Properties predicted by machine learning for possibly hypothetical materials

[ML-r2SCAN+U] tetragonal La2CeNiO6 [P4/mmm, #123]: CBM effective mass = 12 mₑ
[ML-r2SCAN+rVV10] rhombohedral ordered MgHf0.5Zr0.5N2 [R-3m, #166]: CBM effective mass = 0.4 mₑ
[ML-r2SCAN+rVV10] monoclinic Cs5Ge5S12 [C2, #5]: CBM effective mass = 2.8 mₑ
[ML-r2SCAN+rVV10] triclinic Mn2H28C18N13ClO11 [P-1, #2]: CBM effective mass = 12 mₑ
[ML-DFT-r2SCAN] monoclinic Li3Bi2ScTe6 [C2/m, #12]: CBM effective mass = 0.8 mₑ
[ML-DFT-r2SCAN] rhombohedral Eu3P6Se6N8 [R32, #155]: CBM effective mass = 1.1 mₑ
[ML-r2SCAN+rVV10] monoclinic Na2Bi2HfTi2O10 [P21/c, #14]: CBM effective mass = 1.4 mₑ
[ML-r2SCAN+rVV10] monoclinic GaPbBrCl4 [C2/m, #12]: CBM effective mass = 1.0 mₑ
[ML-r2SCAN+rVV10] monoclinic C2H3FMg2N4S [C2/c, #15]: CBM effective mass = 3 mₑ
[ML-r2SCAN+rVV10] orthorhombic Ba2MnFe3Te4O2 [Pmmn, #59]: CBM effective mass = 5 mₑ
[ML-DFT-r2SCAN] CsY(SO4)2 [P21/m]: CBM effective mass = 3 mₑ
[ML-DFT-r2SCAN] orthorhombic InP3N6 [Ibam, #72]: CBM effective mass = 0.7 mₑ
[ML-DFT-r2SCAN] cubic Rb2LiCuCl6 [Fm-3m, #225]: CBM effective mass = 1.2 mₑ
[ML-r2SCAN+rVV10] triclinic Cs3LiCa2AsBr6Cl5 [P-1, #2]: CBM effective mass = 2.7 mₑ
[ML-r2SCAN+rVV10] C28H12F4N4O2S2 [P-1]: CBM effective mass = 5 mₑ
[ML-DFT-r2SCAN] monoclinic Rb2UTi6Al4O22 [Cm, #8]: CBM effective mass = 26 mₑ
[ML-r2SCAN+rVV10] monoclinic C12H13N7O3 [Pc, #7]: CBM effective mass = 8 mₑ
[ML-DFT-r2SCAN] tetragonal Sr2Bi4As3PO18 [I4/mmm, #139]: CBM effective mass = 0.8 mₑ
[ML-r2SCAN+rVV10] tetragonal Rb2Cs5Se2Br3 [I4/mmm, #139]: CBM effective mass = 0.4 mₑ
[ML-DFT-r2SCAN] cubic Na8Al6Si6O25 [P23, #195]: CBM effective mass = 0.5 mₑ
[ML-r2SCAN+rVV10] rhombohedral AcMgGeCl [R-3m, #166]: CBM effective mass = 0.5 mₑ
[ML-DFT-r2SCAN] Rb2EuGeSe4 [P21]: CBM effective mass = 0.8 mₑ
[ML-r2SCAN+rVV10] monoclinic BiGeS4 [C2/c, #15]: CBM effective mass = 0.8 mₑ
[ML-DFT-r2SCAN] orthorhombic Pr2HfO5 [Pnma, #62]: CBM effective mass = 0.8 mₑ
[ML-r2SCAN+U] cubic ScIrF6 [Fm-3m, #225]: CBM effective mass = 1.5 mₑ
[ML-r2SCAN+rVV10] In4Sn8Bi4Se15O5 [Cmc21]: CBM effective mass = 0.5 mₑ
[ML-r2SCAN+rVV10] orthorhombic Ba3AlS4Cl [Pnma, #62]: CBM effective mass = 0.9 mₑ
[ML-DFT-r2SCAN] monoclinic Th2WO4(TeO3)2 [C2/c, #15]: CBM effective mass = 3 mₑ
[ML-r2SCAN+rVV10] K2Na2SnTe4 [Fmm2]: CBM effective mass = 0.5 mₑ
[ML-DFT-r2SCAN] orthorhombic Yb2(SO4)3 [Pbcn, #60]: CBM effective mass = 41 mₑ
[ML-DFT-r2SCAN] orthorhombic Rb3Co3Hg3Bi2O12 [Pban, #50]: CBM effective mass = 1.5 mₑ
[ML-r2SCAN+rVV10] monoclinic ScGaHfSe4 [P21/m, #11]: CBM effective mass = 0.6 mₑ